| compound | symmetry | case | theory | result |
|---|---|---|---|---|
| GdYZn2Sn3F14 | P-1 | - | ML-r2SCAN shifted to the HSE06 gap | theoretical maximum power conversion efficiency of a 0.5 μm thick solar cell from direct absorption 0 % |
| Nb2 Sc1 Si2 | Im-3m | - | ML-DFT (r2SCAN) | reflectivity for light of wavelength 633 nm 53 % |
| P2 Se1 Y1 | Cmcm | - | ML-r2SCAN+rVV10 | lowest volume plasmon energy E<sub>p</sub> 17 eV |
| O23 P5 Ta3 Y2 | Pnma | at T = 300 K | ML-DFT (r2SCAN) | C<sub>V</sub>/V 1.9 MJ/(m³ K) |